Surrogate-model predictions

| Compound | Theory | Remark | Result |
|---|---|---|---|
| gallium oxide (01-12) (R-3c) with an yttrium diboride (10-11) (P6/mmm) overlayer | ML-estimated r2SCAN+rVV10 | this method failed a lab check: work of separation | work of interfacial separation 2.17 J m-2 |
| ruthenium disulfide (100) (Pa-3) with a PdCu3 (100) (Pm-3m) overlayer | ML-estimated r2SCAN+rVV10 | this method failed a lab check: work of separation | work of interfacial separation 2.04 J m-2 |
| RbLaS2 (0001) (R-3m) with a magnesium tetraboride (100) (Pnma) overlayer | ML-estimated r2SCAN+rVV10 | - | work of interfacial separation 0.43 J m-2 |
| LaGa2 (10-12) (P6/mmm) with a sodium (100) (Im-3m) overlayer | ML-estimated r2SCAN+rVV10 | - | work of interfacial separation 1.2 J m-2 |
| yttrium disilicide (001) (I4_1/amd) with a FeCo (110) (Pm-3m) overlayer | ML-estimated r2SCAN+rVV10 | - | work of interfacial separation 3.46 J m-2 |
| SrZrN2 (10-14) (R-3m) with a calcium molybdate (112) (I4_1/a) overlayer | ML-estimated r2SCAN+rVV10 | - | work of interfacial separation 1 J m-2 |
| 6H SiC(0001)A on Pnma BaI2(001) | ML-estimated r2SCAN+rVV10 | - | work of interfacial separation 0.79 J m-2 |
| HfRu (110) (Pm-3m) with a Co2AlSi2 (11-20) (P-3m1) overlayer | ML-estimated r2SCAN+rVV10 | - | work of interfacial separation 4.37 J m-2 |
| manganese antimonide (10-10) (P6_3/mmc) with an YGe (010) (Cmcm) overlayer | ML-estimated r2SCAN+rVV10 | - | work of interfacial separation 1.72 J m-2 |
| lanthanum (110) (Fm-3m) with a dinickel germanide (001) (Pnma) overlayer | ML-estimated r2SCAN+rVV10 | - | work of interfacial separation 3.42 J m-2 |
| I4/mmm HfH2(112) on I4/mmm In(001) | ML-estimated r2SCAN+rVV10 | - | work of interfacial separation 1.55 J m-2 |
| indium phosphide (110) (F-43m) with a scandium monosilicide (010) (Cmcm) overlayer | ML-estimated r2SCAN+rVV10 | this method failed a lab check: work of separation | work of interfacial separation 1.51 J m-2 |
| V3S (110) (I-42m) with a TaNi2 (110) (I4/mmm) overlayer | ML-estimated r2SCAN+rVV10 | - | work of interfacial separation 3.77 J m-2 |
| F-43m ScAuSn(110) on P42/mnm SnO2(110) | ML-estimated r2SCAN+rVV10 | - | work of interfacial separation 1.92 J m-2 |
| scandium monogermanide (010) (Cmcm) with a titanium monoxide (001) (C2/m) overlayer | ML-estimated r2SCAN+rVV10 | - | work of interfacial separation 1.57 J m-2 |
| beryllium (0001) deposited on palladium silicide (11−21) | ML-estimated r2SCAN+rVV10 | this method has passed no lab check, and failed one on pairs that react | work of separation (WoS) 2.81 J m-2 |